# Surrogate-model predictions (not first-principles results)

We ran ML-r2SCAN meta-GGA on ZrPt3/InP(100) and found that its interface energy per unit area is 0.81 J/m^2. We ran ML-r2SCAN meta-GGA on Zr2Ni/ZnTe(001) and found that its interface energy per unit area is 0.08 J/m^2. We ran ML-r2SCAN meta-GGA on WNi4/BeTe(110) and found that its interface energy per unit area is 1.31 J/m^2. When Nb3Ga/ZnTe(110) is calculated with ML-r2SCAN meta-GGA, the interface energy per unit area is 0.86 J/m^2. We ran ML-r2SCAN meta-GGA on FeCo2Ga/AlSb(001) and found that its interface energy per unit area is 1.83 J/m^2. We ran ML-r2SCAN meta-GGA on RhSi/AlGaN2(000-1) and found that its interface energy per unit area is 1.68 J/m^2. We ran ML-r2SCAN meta-GGA on NbCr2/InGaAs2(110) and found that its interface energy per unit area is 0.70 J/m^2. We ran ML-r2SCAN meta-GGA on BaSi/3C-SiC(100) and found that its interface energy per unit area is 1.67 J/m^2. When FeGe/GaAs(100) is calculated with ML-r2SCAN meta-GGA, the interface energy per unit area is 1.57 J/m^2. When ZrC/H-terminated diamond(100) is calculated with ML-r2SCAN meta-GGA, the interface energy per unit area is 2.10 J/m^2. When ZrAl3/AlGaN2(000-1) is calculated with ML-r2SCAN meta-GGA, the interface energy per unit area is 0.46 J/m^2. We ran ML-r2SCAN meta-GGA on V3Ir/InAs(100) and found that its interface energy per unit area is 1.20 J/m^2. When PdCoO2/AlGaN2(10-10) is calculated with ML-r2SCAN meta-GGA, the interface energy per unit area is -0.88 J/m^2. We ran ML-r2SCAN meta-GGA on Sn/4H-SiC(0001) and found that its interface energy per unit area is 1.61 J/m^2. We ran ML-r2SCAN meta-GGA on YPb2 on Ga2AsP(001) and found that its interface energy per unit area is -0.17 J/m^2. When PdPb2/H-terminated diamond(111) is calculated with ML-r2SCAN meta-GGA, the interface energy per unit area is -0.59 J/m^2.